Output of a DFT surrogate for known or invented materials (not simulated directly):

Al$_{12}$RaO$_{19}$ (P6$_3$/mmc) / ML-HSE06 / electronic polarisability 31.0 Å³ per formula unit
Ca3MgSi2O8 (C2/c) / ML-r²SCAN shifted to the HSE06 gap / refractive index at 589 nm 1.73